Estimated by a model fitted to DFT

Calculations on I4/m Nb5Te4(100) on Pca21 ZrO2(100) with estimated r2SCAN+rVV10 (remark: this method failed a lab check: work of separation) yield a separation work of 0.7 J/m2.

With estimated r2SCAN+rVV10, we obtain for pyrochlore Bi2Ru2O7(110)/hexagonal Cr2AlC(0001) a separation work of 3.8 J/m2.

With estimated r2SCAN+rVV10, we obtain for P42/n Zr3Ge(100) on Fm-3m CaF2(110) (remark: this method failed a lab check: work of separation) a separation work of 1.2 J/m2.

With estimated r2SCAN+rVV10, we obtain for orthorhombic HfSi2(010)/tetragonal Zr3GeO8(001) (remark: this method failed a lab check: work of separation) a separation work of 3.3 J/m2.

Calculations on fluorite-type PtIn2(110)/monoclinic BaBiO3(010) with estimated r2SCAN+rVV10 (remark: this method failed a lab check: work of separation) yield a separation work of 1.7 J/m2.

With estimated r2SCAN+rVV10, we obtain for orthorhombic Na2PtO2(001)/cubic GaP(110) a separation work of 0.5 J/m2.

Calculations on orthorhombic Ca3SiO(001)/tetragonal SnO2(100) with estimated r2SCAN+rVV10 yield a separation work of 1.9 J/m2.

Calculations on cubic ZrRu(110)/rhombohedral Ni3C(10-14) with estimated r2SCAN+rVV10 yield a separation work of 4.6 J/m2.